About these data: all values are estimated by a machine-learned model of the named method and are neither calculated nor measured. Some random noise has been added.

If ML-HSE06 is used for a pair made of a substitutional Br dopant and a substitutional Cu dopant in diamond cubic silicon, the resulting binding energy (positive if they attract) (between neutral defects) is 2.4 eV.
This section concerns one zirconium atom in an interstitial position bound to a cluster of two Sn substituted next to a vacancy in diamond-cubic Ge (Fd-3m), whose neutral-interstitial binding energy in ML-HSE06 is 2.4 eV.
Result for a Ta substitutional complexed with a Re substitutional (Ta_Ge–Re_Ge) in germanium, ML-HSE06 level, binding energy (positive if they attract) (between neutral defects): about 2.4 eV.
Method: ML-HSE06; property: pairing energy (energy cost of separating the pair) for neutral pair from neutral constituents; structure: the nickel-tantalum pair (Ni_{Ge}–Taᵢ) in zinc blende SiGe (F-43m, cubic, chemically ordered alloy); value: 2.16 eV.
The binding energy of the complex (positive means attraction) for neutral pair from neutral constituents that ML-HSE06 assigns to phosphorus at the germanium position neighboring boron at the silicon position (PGe–BSi) in zinc-blende Si0.5Ge0.5 (ordered alloy structure) is 1.3 eV.
We report the ML-HSE06 E_b for neutral defects (energy cost of separating the pair) for a vacancy of Ge next to interstitial Hf in zinc-blende SiGe (F-43m, an ordered alloy) as 2.88 eV.
For reference, the ML-HSE06 sequential binding energy (energy with which the preformed neutral cluster holds one further neutral interstitial) for a vacancy decorated with one Zn on adjacent substitutional sites in diamond-cubic Ge (Fd-3m) with one platinum atom in an interstitial position attached is about 3.87 eV.
Using ML-HSE06, we find that the binding energy (positive if they attract) (between neutral defects) for Sn on Ge's site next to interstitial Nb in diamond-cubic Ge (Fd-3m) is 0.1 eV.
Turning to the dopant-decorated vacancy Si3TeV in germanium (remark: all defects neutral), the ML-HSE06 total cluster binding energy amounts to 3.1 eV.
For a substitutional Y atom next to a substitutional Hf atom in diamond cubic Si, the binding energy (positive if they attract) (between neutral defects) expected from ML-HSE06 is 2.5 eV.
According to ML-HSE06, the trapping energy (energy released when the neutral cluster binds one more neutral interstitial) for an extra oxygen atom between lattice sites bound to the vacancy-centred Zn2V cluster in diamond cubic Si (Fd-3m) equals 2.8 eV.
At the ML-HSE06 level, the E_bind for neutral defects (positive if bound) for a pair made of Ge-site F and Ge-site Fe in zinc-blende Si0.5Ge0.5 (F-43m, #216, alloy with ordered site occupancy) is about 1.2 eV.
Going by ML-HSE06, the binding energy (positive if they attract) (between neutral defects) for a pair made of a sulfur substitutional and an interstitial scandium atom in diamond cubic silicon should be about 1.5 eV.
Turning to the vacancy-dopant cluster PC2V in Si, the ML-HSE06 overall cluster binding energy (all species neutral, positive when more stable than the fully separated parts) amounts to 2.4 eV.
The stepwise interstitial binding energy for sulfur at an interstitial site added to a complex of one vacancy and three In on adjoining lattice sites in diamond-cubic Ge (Fd-3m) (remark: all defects neutral), according to ML-HSE06, is about 4.32 eV.
For a vacancy whose nearest neighbours include three Al in diamond cubic silicon (#227) after capturing an extra niobium atom between lattice sites, the trapping energy (energy released when the neutral cluster binds one more neutral interstitial) at the ML-HSE06 level of theory is 2.21 eV.
